Machine-learning estimates, not calculations

Pm-3m TmMg(100) on P42/mnm TiO2(100) by estimated r²SCAN+rVV10 (remark: this method failed a lab check: work of separation) -> W_sep 2.7 J/m²
tetragonal PbClF(001) on tetragonal AgLaOS(102) by estimated r²SCAN+rVV10 -> W_sep 0.7 J/m²
orthorhombic RuB2(001) on rhombohedral BaGeF6(01-12) by estimated r²SCAN+rVV10 (remark: this method failed a lab check: work of separation) -> W_sep 0.89 J/m²
monoclinic ZnSiO3(100) on rhombohedral LiRhO2(0001) by estimated r²SCAN+rVV10 -> W_sep 2.24 J/m²